| crystal | method | remark | formation energy [eV per atom] |
|---|---|---|---|
| amorphous Sn86Ge10In4 oxide | ML-r2SCAN+rVV10 | a learned potential made the glass | -1.72 |
| amorphous silicon magnesium lanthanum oxynitride (Si0.57Mg0.26La0.17O0.776N0.586) | ML-r2SCAN+rVV10 | a learned potential made the glass | -2.30 |